Q: What does ML-r2SCAN give for Zr4Si2MoPb2 (I-4m2)?
A: The Im ε_inter at ħω = 0.5 eV is 55.

Q: What does ML-r2SCAN give for Ir₄Ag₄Co₃Zn₄N (P4/nmm, no. 129)?
A: The Im ε_inter at ħω = 0.5 eV is 73.

Q: What does ML-r2SCAN give for Sn₂₈Ge₄AsPd₄₀Pt₇ (P2₁/m, no. 11)?
A: The Im ε_inter at ħω = 0.5 eV is 75.

Task: estimate the ML-r2SCAN result for AgCu₄Sr₂As₃ (Amm2, no. 38).
Answer: Im ε_inter at ħω = 0.5 eV 13.4

Task: estimate the ML-r2SCAN+rVV10 result for AcTiSb (P4/nmm).
Answer: Im ε_inter at ħω = 0.5 eV 31.6

Q: What does ML-r2SCAN give for Pt₈Sb (I4/mmm, no. 139)?
A: The Im ε_inter at ħω = 0.5 eV is 117.

Q: What does ML-r2SCAN give for Ca₃In₄Si₂Ru₈C₂ (P6̄2m, no. 189)?
A: The Im ε_inter at ħω = 0.5 eV is 62.

Task: estimate the ML-r2SCAN result for Pd₂RhCr (P4mm, no. 99).
Answer: Im ε_inter at ħω = 0.5 eV 134

Task: estimate the ML-r2SCAN result for SrTi₁₅Sb₅IrRu₁₅ (Cm, no. 8).
Answer: Im ε_inter at ħω = 0.5 eV 21.7

Task: estimate the ML-r2SCAN result for Pd7GeGa2 (I4/mmm).
Answer: Im ε_inter at ħω = 0.5 eV 66

Task: estimate the ML-r2SCAN result for Ca3InGa2 (P4/mmm).
Answer: Im ε_inter at ħω = 0.5 eV 17.3

Task: estimate the ML-r2SCAN result for Hf3Th2Sn5N3 (P-1).
Answer: Im ε_inter at ħω = 0.5 eV 47

Task: estimate the ML-r2SCAN result for In₃Al₂Si₇ (P2/m, no. 10).
Answer: Im ε_inter at ħω = 0.5 eV 25.3

Task: estimate the ML-r2SCAN result for Zn₂AgPt (P2/m, no. 10).
Answer: Im ε_inter at ħω = 0.5 eV 62

Q: What does ML-r2SCAN give for PtZr₂P₂ (P4/mbm, no. 127)?
A: The Im ε_inter at ħω = 0.5 eV is 58.

Q: What does ML-r2SCAN give for Au₅Sr₇ (C2/m, no. 12)?
A: The Im ε_inter at ħω = 0.5 eV is 61.